A fitted model's guesses (not calculations).

* Pnma Cr3C2(100) on R3m InSe(0001): ML-r²SCAN+rVV10 with HSE06 band edges (remark: this method failed a lab check) φ_Bn 0.52 eV
* CaAl₁₂Si₄O₂₇ (P-3): ML-r²SCAN high-frequency dielectric constant 3.07